Within ML-r2SCAN+rVV10, the Nb$_{5}$Ge$_{9}$Mo$_{2}$Rh$_{3}$ (011) surface in C222$_{1}$ is found to have a work function of 4.5 eV.
SrF$_{2}$ (111) [Fm$\bar{3}$m]/Si (111) [Fd$\bar{3}$m] was studied in ML-r2SCAN+rVV10 with HSE06 band edges, where its VBO (film − the substrate) equals -5.9 eV.
Within ML-r2SCAN+rVV10, Ba$_{3}$Sb$_{14}$ in P2$_{1}$/c is found to have a bulk modulus of 24 GPa.
1T-TaSe$_{2}$/1L-MoTe$_{2}$ was studied in ML-r2SCAN+rVV10 with HSE06 band edges (remark: this method failed a lab check), where its electron barrier height equals 1.1 eV.
Within ML-r2SCAN+rVV10, melt-quenched amorphous As$_{22}$Ge$_{15}$Se$_{50}$Te$_{13}$ (remark: a learned potential made the glass) is found to have a density ρ of 4.5 g/cm³.
Within ML-r2SCAN+rVV10, Nb$_{2}$CS$_{2}$/1L-WS$_{2}$ is found to have an unrelaxed work of adhesion of 0.3 J m-2.
RbF (100) [Fm$\bar{3}$m]/4H SiC (10$\bar{1}$0) was studied in ML-r2SCAN+rVV10 with HSE06 band edges, where its VBO (film − the substrate) equals -4.1 eV.
Ba2SeS in R3m (at 300 K) was studied in ML-r2SCAN+rVV10, where its κ$_{L}$ (isotopically pure) equals 4 W m⁻¹ K⁻¹.
Within ML-r2SCAN+rVV10, melt-quenched amorphous 77.5WO$_{3}$–15.6La$_{2}$O$_{3}$–6.9BaO (mol%) (remark: a learned potential made the glass) is found to have a formation energy per atom (E$_{form}$) of -2.7 eV/atom.
Within ML-r2SCAN with HSE06 band edges, O vacancy in LiAl2TaO6 in R3 (remark: further charges may be stable) is found to have a (0/-) charge transition level above the VBM of 5.4 eV.
Within ML-HSE06 hybrid DFT, Mg replacing Al in Ca$_{4}$Al$_{2}$Si$_{2}$O$_{11}$ in C2 (remark: further charges may be stable) is found to have a (+/0) charge transition level above the VBM of 0.4 eV.
Within ML-r2SCAN meta-GGA, a single Sn ↔ Hf site swap in Hf$_{3}$SnO$_{8}$ in P2$_{1}$/m (charge: 0) is found to have a formation energy of a close antisite pair of 0.2 eV.
Within ML-r2SCAN meta-GGA, ordered Ta$_{0.5}$Nb$_{0.5}$Mo in Cc is found to have a ħω_p of 7.2 eV.
a Mo$_{3}$Si contact on diamond (110) was studied in ML-r2SCAN meta-GGA, where its interfacial energy equals 4.1 J m-2.
Ca2Ag3Ge2 in P4mm was studied in ML-r2SCAN meta-GGA, where its ħω_p equals 3.8 eV.
Li6MgTl6ZnI16 in R-3m was studied in ML-r2SCAN+rVV10, where its effective mass of a hole (m*$_{h}$) equals 0.9 m₀.
Ta$_{4}$Cd$_{2}$PtS$_{11}$ in Pmmm was studied in ML-r2SCAN meta-GGA (remark: without LO-TO splitting), where its highest-frequency Γ mode without LO–TO splitting equals 415 cm-1.
Within ML-HSE06 hybrid DFT, Fr4CoPtAs4 in C2/m is found to have an estimated band-gap energy of 1.0 eV.
Within ML-r2SCAN+rVV10, melt-quenched amorphous Si$_{0.87}$B$_{0.08}$Zr$_{0.05}$O$_{1.042}$N$_{0.612}$ (remark: a learned potential made the glass) is found to have a density ρ of 2.7 g/cm³.
Na6Mo10O33 in P-1 was studied in ML-r2SCAN meta-GGA, where its effective mass of a hole (m*$_{h}$) equals 12 m₀.
F$_{\mathrm{i}}$ diffusion in Ba$_{2}$Mn$_{2}$OSe$_{2}$F$_{2}$ in I4/mmm (ion charge: -1, path: the easiest) was studied in ML-r2SCAN on a learned potential's paths, where its E$_{mig}$ equals 0.3 eV.
Within ML-r2SCAN meta-GGA, a ZrB$_{2}$ contact on BAs (001) is found to have an interfacial energy of 2.0 J m-2.
CaMgAlCN in P3m1 was studied in ML-r2SCAN meta-GGA (remark: without LO-TO splitting), where its highest-frequency Γ mode without LO–TO splitting equals 686 cm-1.
Within ML-r2SCAN meta-GGA, PbTe(AsO4)2 in C2/c (at 300 K) is found to have a κ$_{L}$ (isotopically pure) of 1.9 W m⁻¹ K⁻¹.
amorphous Si58B31P11 oxide was studied in ML-r2SCAN with HSE06's shift (remark: a learned potential made the glass; this method failed a lab check), where its estimated optical band gap E$_{g}$ from the Tauc plot equals 8.1 eV.
Ag2AuSiS4 in I-42m was studied in ML-r2SCAN meta-GGA, where its ħω_p equals 2.0 eV.
I-42d SiO2(100) on Pm-3m Ti3AlN(110) was studied in ML-r2SCAN+rVV10 (remark: this method failed a lab check), where its work per unit area to separate the interface into two free surfaces equals 3.6 J m-2.
Within ML-r2SCAN meta-GGA, Y$_{3}$Ru$_{3}$SiAs$_{2}$ in P$\bar{6}$2m is found to have an E$_{form}$ of -1.1 eV/atom.
Mg on Ga's site in GaVO4 in Cmcm (in the growth that favours it most) was studied in ML-r2SCAN with HSE06 band edges (remark: further charges may be stable), where its defect formation energy E^f for a mid-gap Fermi level equals 0.5 eV.
LiTa$_{2}$Mn$_{5}$Se$_{10}$ in P2$_{1}$/m was studied in ML-HSE06 hybrid DFT, where its estimated band-gap energy equals 0.0 eV.
Within ML-r2SCAN meta-GGA, Rb$_{2}$BaSiO$_{4}$ in C2/m is found to have a m$_{e}$* of 0.5 m₀.
Within ML-r2SCAN+rVV10, melt-quenched amorphous 57.1Y$_{2}$O$_{3}$–21.4Al$_{2}$O$_{3}$–21.4SiO$_{2}$ (mol%) (remark: a learned potential made the glass) is found to have a formation energy per atom (E$_{form}$) of -3.6 eV/atom.